Machine-learning estimates, not calculations

ML-r2SCAN+rVV10 gives Cd(0001) bonded to CaCO3(10−14) (remark: this method failed a lab check: a work of adhesion's change between two substrates) a reversible work per unit area to separate the interface into two free surfaces of 0.39 J m-2.